Estimates, from a fitted model

Columns: ML-estimated enthalpy of formation [eV per atom]; ML-estimated linear coefficient of thermal expansion [10⁻⁶ K⁻¹]
GdAs2: -1.1, 13
NiMoS$_4$: -0.56, 13
Ga$_2$CO$_5$ (space group Pnnm, no. 58): -2.0, 10
NaGa: -0.17, 35
SbW$_3$I$_3$Cl$_{18}$: -0.79, 30
SrMnP$_2$O$_7$: -2.8, 13
InClO: -1.7, 16
NdScSeO$_6$: -2.6, 7.5